Surrogate-model predictions

Li2CN2(101) (I4/mmm) covered by V5Si3(101) (I4/mcm)
functional: ML-estimated r²SCAN+rVV10
remark: this method failed a lab check: work of separation
interface separation energy: 1.24 J/m^2

NiB(111) (Cmcm) covered by Co2AlSi2(01-11) (P-3m1)
functional: ML-estimated r²SCAN+rVV10
interface separation energy: 3.03 J/m^2

CaPtF6(11-20) (R-3) covered by Pt2B(0001) (P63/mmc)
functional: ML-estimated r²SCAN+rVV10
remark: this method failed a lab check: work of separation
interface separation energy: 0.92 J/m^2

CdSiAs2(110) (I-42d) covered by Co2MnGe(110) (Fm-3m)
functional: ML-estimated r²SCAN+rVV10
remark: this method failed a lab check: work of separation
interface separation energy: 2.18 J/m^2